Neural-network predictions for possibly hypothetical materials.

With ML-r2SCAN with hybrid band edges, we obtain for Tb0.6Zr0.4O1.7 in contact with GaN (remark: a learned potential made the glass; this method failed a lab check; 4f levels left out) an electron barrier of 1.48 eV. With ML-DFT-HSE06, we obtain for Ba3Mg2S8(10-14) (R-3m) (from the bulk band edges) an ionization potential of 4.86 eV. With ML-DFT-r2SCAN, we obtain for lithium metaantimonate(0 0 1) (Pmma) an ionization potential of 7.37 eV. With ML-DFT-r2SCAN, we obtain for PbGaTeO6(10-10) (P-31c) a surface energy of 0.75 J/m². With ML-r2SCAN+rVV10, we obtain for Cs2Zn3UO6 (Fmmm) a bulk modulus of 59 GPa. Calculations on In on Al's site in K3AlAs2 (P-1) (in the growth that favours it most) with ML-r2SCAN+rVV10 with HSE06 band edges (remark: further charges may be stable) yield a formation energy with Fermi level in mid gap of -0.10 eV. Calculations on F-43m GaSb(111)A on P-3m1 CaMg2Sb2(10-11) with ML-r2SCAN+rVV10 with HSE06 band edges yield a valence offset (film less substrate) of 0.39 eV. Calculations on NaTaxNb1−xO3 (x = 0.25)/KTaO3, strained to NaTa0.25Nb0.75O3 (001) with an ML model of a dielectric-dependent hybrid + SOC (remark: this method failed a lab check) yield an electron barrier from the first layer into the second of 0.17 eV.